Learned estimates of DFT results for known or invented materials (not calculations):

La3TaO7 (C2221) by ML-r2SCAN meta-GGA => effective hole mass 2.5 m₀
CsBi14B21I7Br21 (P1) by ML-r2SCAN+rVV10 => effective hole mass 1.8 m₀
ordered Cs0.5K0.5CoCl4 (P-1) by ML-r2SCAN+U+rVV10 => effective hole mass 9 m₀
Sr2MnPo2F2 (Pbcn) by ML-r2SCAN meta-GGA => effective hole mass 0.7 m₀
CsMgScBr6 (P312) by ML-r2SCAN+rVV10 => effective hole mass 5 m₀
RbCrO3Cl (P21/c) by ML-r2SCAN meta-GGA => effective hole mass 15 m₀
B3SbH10BrCl7O6 (Ama2) by ML-r2SCAN+rVV10 => effective hole mass 10 m₀
CuIBr (P-1) by ML-r2SCAN+rVV10 => effective hole mass 1.5 m₀
Np2Tl3AgTe4S2 (P42/mnm) by ML-r2SCAN+rVV10 => effective hole mass 0.8 m₀
C3H8F5N2AgO2Os (P-1) by ML-r2SCAN+rVV10 => effective hole mass 8 m₀
HoMnO4 (I41/amd) by ML-r2SCAN+rVV10, without spin-orbit coupling, averaged at 300 K, over all directions => direction-averaged hole mass 4 m₀
Rb3TaSe2S2 (Fmm2) by ML-r2SCAN+rVV10 => effective hole mass 1.5 m₀